## Co<sub>2</sub>B(110) [I4/mcm]/Cs<sub>2</sub>S(101) [Pnma] Schottky contact
ML-r²SCAN+rVV10 with HSE06 band edges results
remark: this method failed a lab check
electron barrier: 1.30 eV

## IrPdZn6 in Pmm2
ML-DFT-r2SCAN results
plasma frequency: 5.67 eV

## Ni<sub>6</sub>Si<sub>5</sub> in P2<sub>1</sub>/m, pair of Ni_Si and Si_Ni antisite defects, charge: 0
ML-DFT-r2SCAN results
energy to exchange two nearby atoms: 1.81 eV

## amorphous Ge<sub>14</sub>Sb<sub>35</sub>Se<sub>51</sub>
ML-r²SCAN+rVV10 results
remark: a learned potential made the glass
formation energy: -0.13 eV/atom

## Mg15ZrTe4Se13 in P1
ML-GW (G0W0@HSE06) results
predicted band gap: 3.41 eV

## amorphous Hf<sub>0.65</sub>Si<sub>0.24</sub>La<sub>0.11</sub>O<sub>1.945</sub>
ML-DFT-r2SCAN results
remark: a learned potential made the glass
static dielectric constant: 15.1

## interface of β-AlGaO<sub>3</sub> with β-Al<sub>0.75</sub>In<sub>0.25</sub>GaO<sub>3</sub> on β-Al<sub>0.5</sub>In<sub>0.25</sub>Ga<sub>1.25</sub>O<sub>3</sub>(010)
an ML model of a dielectric-dependent hybrid+SOC results
remark: this method failed a lab check
electron barrier from the first layer into the second: -0.55 eV

## Ni<sub>4</sub>MnO<sub>5</sub> (11-20) in R3m, from the bulk band edges
ML-r²SCAN+U results
ionization energy: 4.66 eV

## YSi<sub>2</sub>(11-20) [P6/mmm]/SrZrO<sub>3</sub>(010) [Pnma] Schottky contact
ML-r²SCAN+rVV10 with HSE06 band edges results
remark: this method failed a lab check
electron barrier: 1.40 eV

## MgGa4Sb4Se in R3m, (11-20) surface, from the bulk band edges
ML-r²SCAN+rVV10 results
ionization energy: 4.71 eV

## Ta<sub>6</sub>TiRe<sub>3</sub>MoW<sub>3</sub> (010) in P2<sub>1</sub>/m
ML-DFT-r2SCAN results
work function: 4.74 eV

## largely disordered Y<sub>3</sub>Al/amorphous ZrO<sub>2</sub> interface
ML-DFT-r2SCAN results
remark: a learned potential made the glass
unrelaxed work of separation: 4.75 J/m²